{"compound": "triclinic V₃ZnGe₂C", "space_group": "P1, triclinic", "method": "ML-r2SCAN meta-GGA", "shear modulus of elasticity [GPa]": 92}